formula & method & remark & conduction band offset (CBO, Al₀.₉N₀.₁O₁.₆ relative to 4H-SiC) [eV] \\
\hline
4H-SiC/Al₀.₉N₀.₁O₁.₆ interface & ML-r²SCAN with hybrid band edges & a learned potential made the glass; this method failed a lab check & 1.05 \\